Machine-learning estimates for real and hypothetical materials (not simulated directly):

[ML-r²SCAN] MgIn₄Al₃ [P4/mmm]: formation energy = 0.1 eV/atom
[ML-r2SCAN+rVV10] cubic Al(100)/hexagonal MnBi(10-10) interface, lattice match 2 (remark: this method failed a lab check): work of separation = 1.1 J/m²
[ML-r2SCAN+U] Al₇Cr₈Sb₈PoSe₄₈ [Cmm2]: estimated band gap = 0.0 eV
[ML-r2SCAN+U] Rh₃AlO₆ [Cm]: bulk modulus = 191 GPa
[ML-r2SCAN+U] Mn₃SnTe₂O₁₂ [R-3m]: shear modulus = 69 GPa
[ML-r²SCAN] SrIrP [P2₁3]: bulk modulus = 107 GPa
[ML-r²SCAN] amorphous Co56B38W6 (remark: a learned potential made the glass): density = 8.9 g/cm³
[ML-r2SCAN with HSE06's shift] a-Si₀.₅₄Ta₀.₄₆Ox (remark: a learned potential made the glass; this method failed a lab check): estimated Tauc gap = 5.1 eV